# Neural-network predictions for possibly hypothetical materials (not calculations)

At the ML-r2SCAN+rVV10 level, In(101) on N-ended Ta2N(−12−11) (ε-Fe2N structure) (remark: this method failed a lab check) shows a work of separation of 1.88 J/m². At the ML-HSE06 level, C16H19BrO3 in No. 1 shows an electronic permittivity of 2.66. At the ML model of a learned potential level, amorphous As22Si12Te66 shows a density of 5.06 g/cm³. According to ML-r2SCAN, BaCu6Au2Te3 in No. 99 has a predicted band gap of 0.00 eV.